ML-estimated Hill shear modulus (AgFe (Pm-3m)): 42.4 gigapascals
ML-estimated Hill shear modulus (Zn0.8Mn1.2Si0.49Sn0.5Bi0.01): 56 gigapascals
ML-estimated Hill shear modulus (Yb2Pb2O7): 64 gigapascals
ML-estimated Hill shear modulus (Cs2BaF4): 12.1 gigapascals
ML-estimated Hill shear modulus (Sc2Ge3Pt): 63 gigapascals